# A fitted model's guesses for known or invented materials (not calculations)

Crystal; Space group; Case; Functional; Result
cubic AlBa2GeO6; Fm-3m; -; ML-r²SCAN+U; absorption of a small sphere in water (400 to 700 nm) 2.01 μm²/μm³
Ni2ScSnO6; R3; -; ML-r²SCAN+U; volume 10.7 Å³/atom
orthorhombic CuDyPbSe3; Pnma; -; ML-r²SCAN shifted to the HSE06 gap; refractive index at 589 nm (along c) 3.53
Sr2SiS4; Ama2; at 300 K; ML-r²SCAN+rVV10; median speed (heat carriers) 2.16 km/s